At the ML-DFT (r2SCAN) level, FeCuC in P3m1 shows a wavelength (dip in reflectance) of 504 nm.

According to ML-DFT (r2SCAN), HfPtSb4 in Cmmm has a unscreened plasma energy of free electrons of 4.0 eV.

At the ML-DFT (r2SCAN) level, a neutral vacancy on the B sublattice (V_B) in hexagonal Ru3YB2 in #191 (B-rich) shows a unrelaxed formation energy of 2.2 eV.

At the ML-r2SCAN+rVV10 level, tetragonal VCu2S4 in #91 shows a magnetisation of 0.05 T.